{"compound": "NiSe", "space_group": "P63/mmc, no. 194", "system": "for T = 300 K", "method": "ML-r²SCAN", "anharmonic phonon line width in % of frequency (heat-capacity-weighted average)": 2.06}
{"compound": "SrNb4VO12", "space_group": "P1, no. 1", "method": "ML-r2SCAN+U", "VB1–VB2 splitting in the spin channel of the VBM [eV]": 0.035}
{"compound": "Na3Y(AlO3)2", "space_group": "P21/c, no. 14", "method": "ML-r2SCAN+SOC", "band gap E_g including spin-orbit coupling (r2SCAN) [eV]": 4.38}
{"compound": "SrInNbO5", "space_group": "C2/c", "method": "ML-r²SCAN", "lattice vibrational free energy at 298 K [meV/atom]": 26}
{"compound": "In16SbAs15", "space_group": "I-43m", "method": "ML-HSE", "estimated electronic band gap E_g with SOC included [eV]": 0.34}
{"compound": "CdSb2O6", "space_group": "P-31m, no. 162", "method": "ML-r2SCAN shifted to the HSE06 gap", "ideal solar cell efficiency for a 0.5 μm thick absorber with direct absorption only [%]": 0.3}
{"compound": "Ba6RhZn2", "space_group": "P21/c, no. 14", "method": "ML-r²SCAN", "R at λ = 450 nm [%]": 45.3}
{"compound": "Ti2CO2", "space_group": "C2/m, no. 12", "method": "ML-r²SCAN", "α_el [Å³ per formula unit]": 9.6}
{"compound": "GeSe", "space_group": "P1, no. 1", "system": "for T = 300 K", "method": "ML-r2SCAN+rVV10", "phonon thermal conductivity (κ_ph) [W/m·K]": 2.77}
{"compound": "CaCd4F10", "space_group": "I4/mmm, no. 139", "method": "ML-r2SCAN+SOC", "valence-band spin-splitting strength α_v [eV Å]": 0.0000}
{"compound": "Ag3In3GeS8", "space_group": "C2/m, no. 12", "method": "ML-r2SCAN shifted to the HSE06 gap+SOC", "coefficient of direct absorption for 589 nm light [per μm]": 5.9}
{"compound": "La3Ir2In", "space_group": "P4/mmm, no. 123", "method": "ML-r²SCAN", "largest principal plasma frequency [eV]": 4.07}